Q: What does ML-r2SCAN+rVV10 give for La(111) on Ni2Si(210) (Co2Si structure) (remark: this method failed a lab check)?
A: The ideal work of separation is 3.19 J/m².

Task: estimate the ML-r2SCAN+rVV10 result for Al(111) on a ZrSi(210) substrate (remark: this method failed a lab check).
Answer: ideal work of separation 2.23 J/m²